ML-r2SCAN+rVV10 predicts that the interface between Mo(110) and Hf-terminated SrHfO3(101) (remark: this method failed a lab check) has a contact angle (CA) of 117 deg.
ML-r2SCAN+rVV10 predicts that the interface between Ru(0001) and WB(112) (remark: this method failed a lab check) has a contact angle (CA) of 58 deg.
ML-r2SCAN+rVV10 predicts that the interface between Na(110) and graphite-structured C(0001) (remark: this method failed a lab check) has a contact angle (CA) of 59 deg.
ML-r2SCAN+rVV10 predicts that the interface between Ag(001) and MgF2(100) (remark: this method failed a lab check) has a contact angle (CA) of 138 deg.